compound; space group; method; predicted band gap [eV]
rhombohedral TiPt6Y intermetallic; R-3m; ML-r2SCAN; 0.00